Machine-learning estimates, not calculations

[ML-estimated HSE06] polar orthorhombic HfO2, Al atom occupying a Hf site paired with interstitial Cr: binding energy associated with Al_Hf(-1) + Cr_i(-1) → Al_Hf–Cr_i(-2) = 0.35 eV